Machine-learning estimates, not calculations

[ML-r²SCAN+rVV10] Pm-3m TbHg(111) on P63/mmc Pt2Si3(0001): separation work = 2.94 J/m2
[ML-r²SCAN+rVV10] face-centered cubic Ag(100)/fcc Cu(111) stack: separation work = 2.58 J/m2
[ML-r²SCAN+rVV10] tetragonal NbTe₄(100)/trigonal AgScSe₂(101̄0) stack (remark: this method failed a lab check: work of separation): separation work = 0.29 J/m2
[ML-r²SCAN+rVV10] Sb(0001)/diamond-type C(001) interface (remark: this method failed its lab check): ideal work of separation (W_sep) = 0.6 J/m2